Approximate values: calculated results with some random noise added.

Applied to Fe<sub>2</sub>B(001) [I4/mcm] covered by TaMoN(001) [P4/nmm], approximate r²SCAN+rVV10 gives the work of separation W<sub>sep</sub> as 2.7 J/m2.
Checked the approximate r²SCAN+rVV10 work of separation W<sub>sep</sub> for Al<sub>2</sub>O<sub>3</sub>(100) [C2/m] covered by InGaO<sub>3</sub>(11-20) [P6<sub>3</sub>/mmc] and got 1.02 J/m2.
For the work of separation W<sub>sep</sub> for Pm-3m LaSn3(110) on P21/c Ca3WO6(10-1) (remark: this method failed a lab check: work of separation), the approximate r²SCAN+rVV10 value is 0.93 J/m2.
The approximate r²SCAN+rVV10 result for the work of separation W<sub>sep</sub> of Fd-3m YIr2(110) on C2/c Cu6Sn5(001) is 3.57 J/m2.
Property: work of separation W<sub>sep</sub>; system: InSb(100) [F-43m] covered by Ti<sub>3</sub>AlC(100) [Pm-3m] (remark: this method failed a lab check: work of separation); approximate r²SCAN+rVV10 value: about 1.65 J/m2.
For reference, the approximate r²SCAN+rVV10 work of separation W<sub>sep</sub> for I222 Ag2BaSnS4(001) on F-43m InSb(110) is about 0.09 J/m2.
For Pnma Sb2S3(100) on Fm-3m CaF2(110), approximate r²SCAN+rVV10 gives the work of separation W<sub>sep</sub> as about 0.31 J/m2.
As for GeTe(100) [Fm-3m] covered by MgS(100) [Fm-3m], the work of separation W<sub>sep</sub> with approximate r²SCAN+rVV10 comes out at about 0.33 J/m2.
Within the approximate r²SCAN+rVV10 approximation, the work of separation W<sub>sep</sub> for HfGeTe<sub>4</sub>(010) [Cmc2<sub>1</sub>] covered by CuInS<sub>2</sub>(110) [I-42d] takes the value about 0.8 J/m2.
The approximate r²SCAN+rVV10 work of separation W<sub>sep</sub> for CdS(11-20) [P6<sub>3</sub>mc] covered by Ag<sub>2</sub>BaSnS<sub>4</sub>(001) [I222] is about 0.78 J/m2.
With the approximate r²SCAN+rVV10 functional, the work of separation W<sub>sep</sub> for MoS<sub>2</sub>(0001) [R3m] covered by BaTiSi<sub>3</sub>O<sub>9</sub>(0001) [P-6c2] works out to about 0.4 J/m2.
For CaB<sub>2</sub>O<sub>4</sub>(001) [Pbcn] covered by PbF<sub>2</sub>(110) [Fm-3m], we find the approximate r²SCAN+rVV10 work of separation W<sub>sep</sub> to be 0.3 J/m2.
